## a-AlZrYOxNy (Al:Zr:Y = 45:38:17, O:N = 60:40)
ML-r²SCAN results
remark: a learned potential made the glass
ε_s: 18

## amorphous Y74Pb26 oxide
ML-r²SCAN results
remark: a learned potential made the glass
ε_s: 20